Surrogate-model predictions

formula, symmetry, system, functional, remark, result
θ-Al2O3, -, "Ba interstitial, q = +2", surrogate HSE06, -, migration energy 1.22 eV
monoclinic ZrO2, -, Ba_Zr-Re_Zr complex, ML-HSE06, -, neutral-state association energy 4.41 eV
rhombohedral LaAlO3, R-3c, C_La-Cd_La pair, ML-predicted HSE06, -, binding energy of the pair in charge state +4 0.58 eV
4H-SiC, P63mc, Si_i defect and Sb substituting for Si on neighbouring sites, ML-predicted HSE06, -, defect-pair binding energy for Sb_Si(+1) + Si_i(+1) → Sb_Si–Si_i(+2) -0.69 eV
bulk 2H-MoS2, -, Nb on the Mo sublattice paired with a single Re atom replacing Mo at nearest-neighbour distance, ML-HSE06, -, E_B (neutral) 1.35 eV
GaAs, F-43m, "migration of interstitial zirconium, zinc-blende, charge +4", estimated r2SCAN, -, kinetic barrier to long-range diffusion 2.28 eV
"crystalline InGaZnO4, with Ga and Zn ordered in rows", -, Y_Ga-F_i pair, ML-predicted HSE06, -, binding energy (positive if they attract) (between neutral defects) 0.67 eV
beta-Ga2O3, C2/m, Cu atom occupying a Ga site paired with Sn at a Ga site, estimated HSE06, -, energy gain upon Cu_Ga(+1) + Sn_Ga(+1) → Cu_Ga–Sn_Ga(+2) -0.21 eV
MgO, Fm-3m, "migration of interstitial Mn, rock-salt, charge 0", surrogate HSE06, -, migration barrier 0.25 eV
tetragonal SrTiO3, -, substitutional K on the Ti sublattice next to Sc on the Sr site, ML-estimated HSE06, -, pair binding energy at total charge -2 0.51 eV
wurtzite AlN, -, C_N-Te_N complex, estimated HSE06, shallow levels aren't counted, ε(+1/0) referenced to the valence band edge 1.7 eV
monoclinic HfO2, -, V_O-N_i complex, ML-HSE06, shallow levels aren't counted, transition level above valence band (-1/-3) 5.23 eV
wurtzite BeO, -, Te_int(+1), ML-estimated HSE06, -, migration barrier 1.8 eV
C, -, "interstitial Te atom carrying total charge +2, diamond-cubic", estimated HSE06, -, long-range migration barrier 5.25 eV
rutile TiO2, -, As on O's site next to Hf on Ti's site, ML-estimated HSE06, -, binding energy of the neutral pair -0.1 eV
HfZrO4, Pc, "Zn on the Zr sublattice next to the Cd_Zr substitutional defect, an ordered alloy", ML-predicted HSE06, -, binding energy when E_F lies at mid-gap -0.41 eV
bulk 2H-WS2, -, Lu on W's site next to Se on S's site, estimated HSE06, -, pair binding energy at total charge -1 -0.13 eV
α-quartz SiO2, P3221, B occupying one Si site as a nearest neighbour of the Zn_Si substitutional defect, ML-predicted HSE06, shallow levels aren't counted, +1/0 thermodynamic level (from VBM) 0.23 eV
rutile GeO2, -, W_Ge substitution next to the Ge vacancy, ML-HSE06, -, equilibrium binding energy at the valence band's top 0.98 eV
zinc-blende ZnS, -, Ge_Zn-Zn_S pair, ML-HSE06, shallow levels aren't counted, depth of the +4/+2 level below the CBM 2.84 eV
AlAs, F-43m, "migration of interstitial silicon, zinc-blende, charge +2", estimated r2SCAN, -, diffusion barrier 1.1 eV
TiC, Fm-3m, "Ge substituting Ti and migrating via a Ti vacancy, rock-salt", surrogate r2SCAN, -, migration barrier 5.02 eV
diamond cubic Si, Fd-3m, Au_Si-Cl_i complex, surrogate HSE06, -, binding energy of the pair in charge state -1 1.43 eV
rutile SnO2, P42/mnm, substitutional carbon on the oxygen sublattice next to an iron atom occupying a tin site, ML-estimated HSE06, -, complex binding energy for total charge +6 1.15 eV